Values estimated by a neural network for possibly hypothetical materials (not calculations)

[ML-r2SCAN+rVV10] Au3NbTe3Se in P6_3/mmc: unscreened plasma frequency = 0.7 eV
[ML-r2SCAN+rVV10] K2ZrSe3 in Cmcm: isotopically pure average lattice thermal conductivity at 300 K (r2SCAN, BTE) = 0.7 W m⁻¹ K⁻¹
[ML-r2SCAN+U] Ba2AlFeO6 in Fm-3m (remark: without LO-TO splitting): top zone-centre optical mode = 643 cm⁻¹
[ML-r2SCAN] amorphous SiO2/HfO2 with a dipole layer of Tb oxide (remark: a learned potential made the glass; this method failed a lab check; the HfO2 is largely crystalline): threshold voltage shift = -0.41 V